Machine-learning estimates, not calculations

α-Al2O3, P on Al's site next to interstitial Be by ML-predicted HSE06 (remark: shallow levels aren't counted) → transition level for +4/+2 relative to the VBM 3.53 eV